# Learned estimates of DFT results for real and hypothetical materials (not calculations)

Crystal  Symmetry  Case  Method  Remark  Result
Li2Ge6Si13  C2/m, No. 12  -  ML-r2SCAN+U  without LO-TO splitting  maximum zone-center phonon frequency (no LO-TO splitting) 490 cm^-1
NaMnInBr4  P21/m  -  ML-DFT-HSE06  -  predicted band gap 3.8 eV
YTiAs2  Amm2, No. 38  (001) surface plane  an ML model of the study of adsorption in HSE06 (starting from r2SCAN's structures)  -  HSE06 ΔE_ads(O) -1.4 eV
Y12Cu4Ni9Rh4Au3  Cm  -  ML-DFT-r2SCAN  -  ωp 2.5 eV
Sb5Se  Cm, No. 8  (100) surface plane  ML-DFT-r2SCAN  -  workfunction 4.4 eV
Ba(110) in contact with LiGaO2(100) (β-NaFeO2 type)  -  -  ML-r2SCAN+rVV10  this method failed a lab check  work of separation W_sep 2.0 J/m^2
MoTcBr7  P-1  (001) surface  ML-r2SCAN+rVV10  -  IP 6.4 eV
Ta5C3  P6_3/mmc, No. 194  -  ML-DFT-r2SCAN  -  rigidity modulus 153 GPa
CuNi3Ge2  P2_1/m, No. 11  (100) surface plane  ML-DFT-r2SCAN  -  specific surface energy 1.3 J/m^2
GaAl3N4  P-43m  interstitial H, in the growth that favours it most  ML-r2SCAN with HSE06 band edges  further charges may be stable  defect formation energy E^f for a mid-gap Fermi level 2.0 eV
TlBiF7  Pnma, No. 62  -  ML-DFT-HSE06  -  optical dielectric constant 2.7
stack with a mixed oxide of samarium (75%) and gallium (25%) between amorphous SiO2 and amorphous HfO2  -  -  ML-DFT-r2SCAN  a learned potential made the glass; this method failed a lab check; the HfO2 is largely crystalline  threshold voltage shift -0.39 V
Sn2TaSe2  Fmm2, No. 42  -  ML-DFT-PBEsol  -  rigidity modulus 28 GPa
Bi2Ca6O9  P-3, No. 147  -  ML-DFT-HSE06  -  predicted band gap 3.3 eV
amorphous Ti55Al40B5  -  -  ML-DFT-r2SCAN  a learned potential made the glass; the modulus is about 15% above a fully relaxed glass's  modulus of elasticity 124 GPa
ordered ZnGa1.5Al0.5O4  R-3m, No. 166  -  ML-DFT-HSE06  -  predicted band gap 4.7 eV
Zr2MoSi  P4_2/n, No. 86  -  ML-DFT-r2SCAN  -  predicted band gap 0.0 eV
monolayer PtSe2 on IrTe2  -  -  ML-r2SCAN+rVV10 with HSE06 band edges  this method failed a lab check  n-SBH 0.8 eV
P6/mmm YGa2(11-20) on F-43m InP(110)  -  -  ML-r2SCAN+rVV10  this method failed a lab check  work of separation W_sep 1.6 J/m^2
amorphous aluminum yttrium lanthanum oxynitride (Y/(Al+Y+La) = 0.33, La/(Al+Y+La) = 0.11, N/(N+O) = 0.37)  -  -  an ML model of a learned potential  -  volumetric mass density 4.3 g cm⁻³
amorphous ZrO2 with a La3Mg overlayer, interfacial oxygen 2 nm⁻²  -  -  ML-DFT-r2SCAN  a learned potential made the glass  unrelaxed W_sep 4.0 J/m^2
amorphous HfSiO4 with a crystalline Ta3NbC4 overlayer  -  -  ML-DFT-r2SCAN  a learned potential made the glass  unrelaxed W_sep 1.2 J/m^2
Pr(HF)(YF4)2F  P21/m  -  ML-DFT-HSE06  -  optical dielectric constant 2.4
Ag3Sn/diamond(111) stack  -  -  ML-DFT-r2SCAN  -  interface energy E_int 3.9 J/m^2
RbCa2TlHg2Cl10  C2  -  ML-r2SCAN+rVV10  -  me* 1.2 m_e
Hg2P2O7·2H2O  P-1, No. 2  substitutional Ag on the Hg site  ML-DFT-HSE06  further charges may be stable  transition level ε(0/−1) measured from the VBM 1.4 eV
TiRe/BP(001) stack  -  -  ML-DFT-r2SCAN  -  interface energy E_int 0.9 J/m^2
ZrSc7Bi4Se3S  Fmmm, No. 69  -  ML-DFT-r2SCAN  -  enthalpy of formation -1.3 eV/atom
CdBe3S4  P-43m, No. 215  interstitial S (S_i) diffusion, path: the easiest  ML-r2SCAN on a learned potential's paths  -  activation energy for migration 0.4 eV
ordered Cs0.5K0.5RbNaSb  P-3m1, No. 164  -  ML-r2SCAN+rVV10  -  effective mass of holes 2.2 m_e
Be3Al on amorphous Al2O3  -  -  ML-DFT-r2SCAN  a learned potential made the glass; this method failed a lab check  effective workfunction Φ_eff 3.6 eV
interface between amorphous Nd2Zn2O5 and GaN  -  -  ML-r2SCAN with hybrid band edges  a learned potential made the glass; this method failed a lab check; 4f levels left out  conduction band offset (insulator relative to the semiconductor) 0.5 eV